Estimates, from a fitted model

# ML-estimated bulk modulus B [GPa]; ML-estimated enthalpy of formation [eV/atom]; ML-estimated Debye temperature [kelvins]
Bi2ClTe 40.0, -0.44, 135
CrO₂Pt 219, -1.57, 420
CoClF 40.9, -1.68, 278
SrCl1.8F0.2 39.4, -3.01, 257
Si₂TeS₂ 16.6, -0.53, 190
VH₉C₃Se₂BrO₇ 20.0, -0.82, 259
HoSe₃ 51, -1.31, 204
Zn(BrO₃)₂ 20.8, -0.36, 244
Rb₀.₀₃Cs₀.₉₇Cl 18.0, -2.31, 170
NaPO₂ 35.8, -2.23, 392
In₄WSe₈ 29.6, -0.54, 164
CaCoGe5 79, -0.28, 323
ZrAl2O5 179, -3.57, 710
YZr₂P₂ 113, -1.48, 396
Y5As3 78, -1.38, 298
ZnAg₂C₄N₄ 20.1, 0.30, 172